Learned estimates of DFT results for possibly hypothetical materials

## CuScSiSe4 [Pm]
ML-HSE06 with spin-orbit coupling where it matters, averaged at 300 K, over all directions results
direction-averaged hole mass from HSE06: 0.81 m_0

## Fe5H12C5O2 [P-1]
ML-r2SCAN+rVV10 results
mh: 16.1 m_0

## Ba3Bi2O6 [P-1]
ML-r2SCAN results
mh: 6.9 m_0

## C13H20O4 [C2]
ML-r2SCAN+rVV10 results
mh: 11.2 m_0